Surrogate-model predictions

Pm-3m BaNbO3(111) on Pm-3m RuAl(100) by estimated r2SCAN+rVV10 -> separation work 3.94 J m-2
HfMo2(111) [Fd-3m] on top of InSb(110) [F-43m] by estimated r2SCAN+rVV10 (remark: this method failed a lab check: work of separation) -> separation work 2.76 J m-2